Estimates, from a fitted model

Columns: ML-estimated m_e* [free electron masses]; ML-estimated Debye characteristic temperature [kelvin]; ML-estimated bulk modulus K [GPa]; ML-estimated band gap [electronvolts]
O5I4: 1.35 170 19.9 2.2
RbCdAs: 0.067 192 28.7 0.42
TbAgTe₂: 0.459 182 45.5 1.1
copper monofluoride: 0.68 233 62 2.6
Rb₆In₄HgS₁₀: 0.356 175 23.8 2.8
MgSnP2: 0.171 346 63 1.9
LiAlZn₅SeS₆: 0.241 329 65 3.5